Estimated by a model fitted to DFT

Formula	Symmetry	System	Theory	Remark	Result
zinc-blende CdTe	-	(Fᵢ + V(Cd)) complex	ML-predicted HSE06	-	binding energy (positive if they attract) (Fermi level at the valence band's top) 0.7 eV
wurtzite AlN	P63mc	Zn on Al's site next to interstitial Be	estimated HSE06	-	binding energy (positive if they attract) (between neutral defects) 3.37 eV
InGaZnO₄	P2/m, No. 10	(Hᵢ + Mg(Ga)) complex, an ordered alloy	ML-estimated HSE06	shallow levels aren't counted	transition level above valence band (+1/0) 0.07 eV
Ge	Fd-3m	Hf migration by the interstitial mechanism, diamond-cubic, charge +1	ML-predicted HSE06	-	migration barrier 1.89 eV
corundum (Al₂O₃)	-	(Re(Al) + Cl(O)) complex	ML-HSE06	-	binding energy (positive if they attract) (Cl_O(+1) + Re_Al(+4) → Cl_O–Re_Al(+5)) -1.59 eV
4H-SiC	-	(Bi(C) + B(Si)) complex	ML-HSE06	-	binding energy (positive if they attract) (Fermi level at mid-gap) 2.07 eV
B4 ZnO	-	(N(O) + I(O)) complex	estimated HSE06	-	binding energy (positive if they attract) (I_O(+1) + N_O(+1) → I_O–N_O(+2)) 0.47 eV
anatase (TiO₂)	-	(Hᵢ + W(Ti)) complex	ML-predicted HSE06	shallow levels aren't counted	transition level above valence band (+3/+2) 3.13 eV
α-quartz SiO₂	P3₂21, No. 154	O-vacancy-assisted migration of O-site P, q=+1	estimated r²SCAN	-	migration barrier 3.96 eV
monoclinic HfO2	P21/c	Re on Hf's site next to interstitial N	ML-predicted HSE06	shallow levels aren't counted	transition level above valence band (+6/+5) 0.49 eV
rhombohedral perovskite LaAlO₃	-	(V(O) + Sc(La)) complex	ML-predicted HSE06	-	binding energy (positive if they attract) (between neutral defects) 0.07 eV
ZrSiO₄	I4₁/amd, No. 141	(Hᵢ + Nb(Zr)) complex	surrogate HSE06	-	binding energy (positive if they attract) (Nb_Zr(-1) + H_i(-1) → Nb_Zr–H_i(-2)) 0.01 eV
C-type Sc₂O₃	-	(Hᵢ + Lu(Sc)) complex	ML-HSE06	-	binding energy (positive if they attract) (Lu_Sc(0) + H_i(-1) → Lu_Sc–H_i(-1)) 0.1 eV
garnet Y₃Al₅O₁₂	Ia-3d, No. 230	Teᵢ migration, q=+2	ML-predicted r²SCAN	-	migration barrier 1.13 eV
wurtzite GaN	P6₃mc, No. 186	(Sb(Ga) + As(N)) complex	ML-HSE06	-	binding energy (positive if they attract) (As_N(0) + Sb_Ga(+2) → As_N–Sb_Ga(+2)) 0.01 eV
MgO	Fm-3m	As on Mg's site next to Zn on Mg's site	surrogate HSE06	-	binding energy (positive if they attract) (As_Mg(-1) + Zn_Mg(-1) + e⁻ → As_Mg–Zn_Mg(-3)) 0.55 eV